crystal & symmetry & theory & interband imaginary permittivity ε″ at 1.25 eV \\
\hline
Y$_{5}$Ir$_{2}$Au$_{5}$ & C2/m & ML-DFT-r2SCAN & 25 \\
V3Ni5Pt3Rh9 & P3m1 & ML-DFT-r2SCAN & 67 \\